Estimates, from a fitted model

# ML-estimated refractive index n; ML-estimated bulk modulus [GPa]; ML-estimated volume per atom [Å³]; ML-estimated melting temperature [K]; ML-estimated E_g [eV]
Mg₀.₀₆₃Zr₀.₀₅₉₉Hf₀.₀₀₃₂In₀.₈₇₄N: 2.7 134 14.9 1680 1.6
Ca₂H₄O₉SeSn: 1.7 61 11.0 1058 4.5
Ca₂Li₂O₁₂S₃: 1.6 50.0 12.2 1073 8.0
Lu3B5O12: 1.8 201 9.5 1835 7.1
Br₄H₈N₂Zn: 1.7 15.1 15.2 513 4.6
Sc2Te3O12: 2.0 126 12.0 1510 3.5
FeTe2O6: 2.2 52 14.1 1093 2.5
F₁₆LiSb₃Sr₃: 1.5 37.1 15.2 841 5.8
Li6Nd8CdGe2O20: 2.0 118 12.3 1668 4.7
Br₄CoNa: 1.9 13.7 29 586 2.7
CsNaO: 1.9 29.3 22 884 2.9
Ca₃S₃Te₆Tl₄: 3.3 29.7 30 1042 0.9
BrLi₅O₅: 1.7 54 10.5 1017 5.1
AlLaN₂: 2.6 141 13.8 2156 3.4
Dy7BrO10: 2.0 138 15.6 2478 5.2
HS₈Se₂Yb: 2.3 17.1 24 571 1.8